Predictions of a model fitted to DFT for known or invented materials (not first-principles results).

With ML-HSE06, we obtain for Yb$_{2}$MgO$_{4}$ [No. 227] an optical dielectric constant of 3.3.
Calculations on La2Te3 [Cm] with ML-HSE06 yield an optical dielectric constant of 9.
Calculations on W$_{2}$MgO$_{6}$ [No. 31] with ML-r²SCAN+U and HSE06 yield an optical dielectric constant of 9.
With ML-r²SCAN and HSE06, we obtain for Ta$_{2}$PdO$_{6}$ [No. 162] an optical dielectric constant of 5.1.
Calculations on KLuS$_{2}$O$_{8}$ [No. 148] with ML-HSE06, on the structure from r²SCAN+U yield an optical dielectric constant of 2.4.
With ML-HSE06, we obtain for In$_{2}$Cu$_{2}$Te$_{3}$S [No. 5] an optical dielectric constant of 9.
Calculations on SnBa$_{2}$S$_{3}$F$_{2}$ [No. 62] with ML-HSE06 yield an optical dielectric constant of 3.9.
Calculations on AlAgBr$_{2}$ [No. 72] with ML-HSEsol yield an optical dielectric constant of 4.3.
Calculations on CsYGe2O6 [P-4] with ML-r²SCAN0 yield an optical dielectric constant of 2.8.
Calculations on SrBiRhO6 [P-31c] with ML-HSE06 yield an optical dielectric constant of 7.2.
With ML-r2SCAN, we obtain for Cs2BeGeS4 [I-4] an optical dielectric constant of 4.1.
With ML-HSE06, we obtain for ReCaBaAsO$_{8}$ [No. 5] an optical dielectric constant of 3.1.